# Machine-learning estimates (not simulated directly)

We ran ML-r2SCAN on the (010) facet of AlO14P4Sb [#33] and found that its ionization potential is 8.92 eV.
We ran ML-r2SCAN+rVV10 on the (001) facet of Al23BiIn8P32 [#111] and found that its ionization potential is 4.80 eV.
We ran ML-r2SCAN on the (01-12) facet of Ba3NiSe4 [#167] and found that its ionization potential is 3.85 eV.
We ran ML-r2SCAN on the (010) facet of Cd3S2Te [#9] and found that its ionization potential is 5.93 eV.
When the (112) facet of ordered Ge0.5Si0.5S2 [#82] is calculated with ML-r2SCAN+rVV10, the ionization potential is 6.27 eV.
When the (131) facet of O6TlW2 [#1] is calculated with ML-r2SCAN, the ionization potential is 5.21 eV.
We ran ML-r2SCAN on the (110) surface of Ta4Ge3Te2O20 [C222] and found that its ionization potential is 7.40 eV.
When the (010) facet of GeInS5Ta [#2] is calculated with ML-r2SCAN, the ionization potential is 5.85 eV.
We ran ML-r2SCAN+U on the (0001) facet of FeO6ScTe [#163] and found that its ionization potential is 8.25 eV.
We ran ML-r2SCAN+U on the (110) facet of LaMoO3 [#15] and found that its ionization potential is 3.49 eV.
When the (113) surface of NaBrO2 [Cmcm] is calculated with ML-r2SCAN, the ionization potential is 5.48 eV.
We ran ML-r2SCAN on the (010) surface of Ca2UO5 [P21/c] and found that its ionization potential is 5.96 eV.
We ran ML-r2SCAN+U on the (011) facet of BaCuO4 [#2] and found that its ionization potential is 4.94 eV.
When the (010) facet of SSi [#36] is calculated with ML-r2SCAN+D4, the ionization potential is 5.15 eV.
We ran ML-PBEsol on the (10-10) facet of CaLa2O6Si [#148] and found that its ionization potential is 4.32 eV.
When the (102) facet of ordered Ga0.75Al0.25P [#121] is calculated with ML-r2SCAN, the ionization potential is 5.71 eV.
When the (011) facet of Lu4Nb9O27S9V3 [#2] is calculated with ML-r2SCAN, the ionization potential is 6.08 eV.
When the (101) facet of Mn4O19PtTi6 [#139] is calculated with ML-r2SCAN+U, the ionization potential is 5.94 eV.
When the (11-1) surface of Sc4Ga2O9 [P21/c] is calculated with ML-r2SCAN, the ionization potential is 6.33 eV.
When the (102) surface of ZnGa2GeP4 [I-42m] is calculated with ML-r2SCAN, the ionization potential is 5.52 eV.
When the (131) facet of O8Sr2W3 [#12] is calculated with ML-r2SCAN, the ionization potential is 3.80 eV.
When the (101) facet of As4Ga2GeZn [#82] is calculated with ML-r2SCAN, the ionization potential is 5.02 eV.
We ran ML-r2SCAN+rVV10 on the (11-20) facet of ClGaSe [#160] and found that its ionization potential is 6.78 eV.
We ran ML-r2SCAN on the (100) facet of NbO4Pr [#33] (remark: 4f levels left out) and found that its ionization potential is 6.38 eV.
We ran ML-r2SCAN on the (100) surface of SrClF5 [P-1] and found that its ionization potential is 8.09 eV.
We ran ML-r2SCAN on the (001) surface of Na2W2O7 [Cmce] and found that its ionization potential is 7.39 eV.
When the (213) facet of BaMn2PSb [#107] is calculated with ML-r2SCAN+rVV10, the ionization potential is 3.70 eV.
We ran ML-r2SCAN on the (12-32) facet of Ca2Hg7Mg9O18 [#146] and found that its ionization potential is 5.23 eV.
We ran ML-r2SCAN+rVV10 on the (111) facet of CaClO2Sb [#63] and found that its ionization potential is 5.47 eV.
When the (311) facet of Hf9N16Sr6 [#12] is calculated with ML-r2SCAN, the ionization potential is 3.16 eV.
We ran ML-r2SCAN+U+rVV10 on the (001) facet of BiCu2O2Se2Y [#99] and found that its ionization potential is 5.06 eV.
We ran ML-r2SCAN+rVV10 on the (101) facet of Ag2Ga2STe3 [#5] and found that its ionization potential is 5.51 eV.